Estimated by a model fitted to DFT

CuInTe2 (110) (I-42d)/BeS (110) (F-43m) | surrogate r²SCAN+rVV10 | ideal work of separation (W_sep) 0.22 J m⁻²
Pt (100) (Fm-3m)/NdTe (100) (Fm-3m) | surrogate r²SCAN+rVV10 | ideal work of separation (W_sep) 3.16 J m⁻²
TaNi3 (001) (Pmmn)/NbP (001) (I41md) | surrogate r²SCAN+rVV10 | ideal work of separation (W_sep) 4.56 J m⁻²
TbTe (100) (Fm-3m)/Na (100) (Im-3m) | surrogate r²SCAN+rVV10 | ideal work of separation (W_sep) 0.59 J m⁻²